These calculated values have been blurred a little, so none is exact.

For a defect pair of a F substitutional on O and a Sb substitutional on Sn (F_O–Sb_Sn) in tetragonal rutile SnO2, the minimum energy found with respect to the nearest pair for charge +2 and defect–defect distance 4.67 Å at the approximate r2SCAN level of theory is -0.40 eV.
If you need the transition level ε(3−/−) measured from the VBM for a defect pair of an Al substitutional on Mg and a B substitutional on Mg (Al_Mg–B_Mg) in MgO (remark: Al_Mg–B_Mg(-1) has rearranged away from the named sites; Al_Mg–B_Mg(-3) can rearrange into a lower defect; Al_Mg–B_Mg(-3) has rearranged away from the named sites; the host may rearrange around Al_Mg–B_Mg(-3); some electrons of Al_Mg–B_Mg(-3) may be the host's own; Al_Mg–B_Mg can rearrange into a lower defect), approximate HSE06 gives about 6.00 eV.
With the approximate HSE06 functional, the 3D migration barrier for C migration by the interstitial mechanism in GaP (F-43m, zinc-blende, charge 0) works out to 0.59 eV.
Turning to Pb substituting for Ge or Si at the Si0.5Ge0.5/Si(111) heterointerface (1.95×10¹⁴/cm²) (remark: the alloy is an ordered stand-in), the approximate r2SCAN change in ΔEv and ΔEc (Si0.5Ge0.5 − Si) amounts to about -0.01 eV.
In the approximate r2SCAN description of a Σ5(310) grain boundary in Mo with C at interstitial site 1, O at interstitial site 3 and substitutional C at the tight site, the segregation energy per defect is about -1.7 eV.
With approximate r²SCAN+rVV10, the work of separation for cubic LaS(100)/trigonal SrZn2As2(10-11) (remark: this method failed a lab check: work of separation) is 0.89 J m⁻².
If approximate HSE06 is used for F on O's site next to F on O's site in cubic Sc2O3 (Ia-3), the resulting complex binding energy (neutral defects, energy released on pairing) is 0.02 eV.
Based on approximate r2SCAN, the transition level ε(0/+) measured from the VBM for a defect pair of an Y substitutional on Hf and an interstitial Cu atom (Y_Hf–Cu_i) in monoclinic HfO2 (P2_1/c) is estimated at 1.81 eV.
For reference, the approximate r2SCAN minimum energy found with respect to the nearest pair for charge +1 and defect–defect distance 3.08 Å for a defect pair of a B substitutional on Al and an O substitutional on N (B_Al–O_N) in AlN is 0.80 eV.
System: the cubic PbSe(110)/monoclinic As2Se3(010) heterointerface; functional: approximate r²SCAN+rVV10 with HSE06 band edges; conduction band discontinuity ΔEc (positive if higher in PbSe): about -0.22 eV.
The approximate r²SCAN (VASP, relaxed, spin orbit: False) number for the segregation energy E_seg from the bulk of In substituting for Si in atomic plane 3 of the interface between amorphous Ti0.50(Si,Ge)0.50 and Si0.5Ge0.5 (site 1, coordinated by 2 Ge and 2 Si, sample 9) is -0.52 eV.
Density functional theory with approximate r2SCAN puts the impurity energy at the interface relative to the Si interior for a substitutional Al impurity (Ge or Si site) at the Ge-on-Si(110) interface (1.59×10¹⁴/cm²) at about -0.64 eV.
